# Learned estimates of DFT results for materials that may not exist (not calculations)

Bi₂Ge₂O₇ (Fd3̄m), interstitial germanium, in the growth environment that most promotes this defect by ML-r2SCAN with HSE06 band edges (remark: further charges may be stable) → formation energy (E_F = E_g/2) 3.75 eV